Rough figures, taken from calculations and perturbed at random

approximate HSE06 predicts that the Ga_Ge-N_O pair in rutile GeO2 has a fixed-charge binding energy (q = -1) of -0.18 eV.

approximate HSE06 gives an interstitial H atom immediately neighbouring a vacancy on the Al sublattice in wurtzite AlN (P63mc) (remark: v_Al can rearrange into a lower defect) a neutral complex dissociation energy of 5.41 eV.

approximate HSE06 gives a nearest-neighbor pair of a carbon atom at an interstitial site and chlorine at a carbon site in 4H-SiC (remark: Cl_C–C_i(+1) has rearranged away from the named sites) a pair binding energy at total charge +1 of 4.49 eV.

approximate HSE06 gives the nearest-neighbour configuration of one N atom in place of a host O atom and the Mg-on-Cu substitution in cuprite (Cu2O) (remark: Mg_Cu–N_O(+1) has rearranged away from the named sites) a binding energy when E_F lies at the valence band's top of 0.84 eV.

approximate HSE06 predicts that the Al_Hf substitutional defect immediately neighbouring the N-on-O substitution in monoclinic HfO2 has a binding energy (positive if they attract) (Al_Hf(-1) + N_O(+4) → Al_Hf–N_O(+3)) of 3.23 eV.

approximate HSE06 gives Cd on In's site next to Cd on In's site in zinc-blende InP a binding energy (attraction positive) for Cd_In(-1) + Cd_In(-1) → Cd_In–Cd_In(-2) of 0.12 eV.

approximate HSE06 predicts that a single Mg atom replacing Zn adjacent to a vacancy on the Zn sublattice in wurtzite ZnO has a binding energy for Mg_Zn(0) + v_Zn(-1) → Mg_Zn–v_Zn(-1) of -0.09 eV.

approximate HSE06 gives C occupying one Si site as a nearest neighbour of F at a site normally held by O in α-quartz SiO2 a binding energy with the Fermi level at mid-gap of 2.25 eV.

approximate HSE06 gives Ga substituting for Zr paired with a La atom occupying a Zr site in monoclinic ZrO2 (remark: the host may rearrange around Ga_Zr–La_Zr(0)) a binding energy for Ga_Zr(0) + La_Zr(0) → Ga_Zr–La_Zr(0) of 1.83 eV.

approximate HSE06 gives substitutional nitrogen on the oxygen sublattice paired with nitrogen replacing an oxygen atom in hexagonal La2O3 (P-3m1) (remark: the host may rearrange around N_O(+2); a level of N_O–N_O may be missing) a defect-pair binding energy for N_O(0) + N_O(+2) → N_O–N_O(+2) of 3.48 eV.

approximate HSE06 predicts that the V_Si defect directly beside the H_i defect in orthorhombic Si2N2O (remark: the host may rearrange around v_Si–H_i(0); v_Si–H_i(0) may not be converged; v_Si can rearrange into a lower defect) has a binding energy, neutral complex from neutral partners of 4.5 eV.

approximate HSE06 gives Sn occupying one Ga site as a nearest neighbour of one Fe atom in place of a host Ga atom in wurtzite GaN a neutral-state association energy of 0.66 eV.

approximate HSE06 gives a single Na atom replacing Mg and Li substituting for Mg side by side in rock-salt MgO a complex binding energy for total charge -2 of -0.5 eV.

approximate HSE06 gives the W vacancy next to the Se monovacancy in bulk 2H-WSe2 (remark: a lower state of v_Se–v_W(-1) may be missing) a binding energy of the -1 complex of 2.15 eV.

approximate HSE06 predicts that the N_O-V_O complex in rhombohedral perovskite LaAlO3 (remark: N_O–v_O(+5) may not be converged) has a binding energy (positive if they attract) (N_O(+3) + v_O(+2) → N_O–v_O(+5)) of 0.06 eV.

approximate HSE06 predicts that F on the O sublattice as a nearest neighbour of a vacancy left by a missing Hf atom in HfSiO4 (I41/amd) (remark: the host may rearrange around F_O–v_Hf(+1)) has a fixed-charge binding energy (q = +1) of 1.53 eV.